ML-r²SCAN+rVV10 with HSE06 band edges gives the La2O2Te(103)/LaAsTe(101) interface an electron barrier from LaAsTe into La2O2Te of 1.35 eV.

ML-DFT (r2SCAN) gives Ir2MgSc8 [No. 12] a visible light transmittance of a 10 nm film of 30.9 %.

ML-r²SCAN+U gives Ba4MnO12Sb3 [No. 229] (remark: probably metallic, and in good metals electrons carry most of the heat) a minimum lattice thermal conductivity of 1.23 W/m-K.

ML-r²SCAN+rVV10 predicts that Ge2Hf2O9Pb3 [No. 59] has an electron DOS effective mass of 0.69 m0.

ML-DFT (r2SCAN) predicts that Fe4La6Pd2Ru9 [No. 1] has an elastic modulus c44 of 28.6 GPa.

ML-r²SCAN+U predicts that Fe2O8WZr [No. 65] has a separation between the lowest conduction band and the next one of the same spin of 0.16 eV.

ML-r²SCAN+U and HSE06 predicts that LaZr2Ti3MoO12 [C2/c] has an intensity of the strongest IR band of 2922 km/mol.

ML-DFT (r2SCAN) predicts that BrPr3S8Si2 [No. 15] (at 300 K) has a cutoff frequency for 50% of the phonon heat transport of 32.4 1/cm.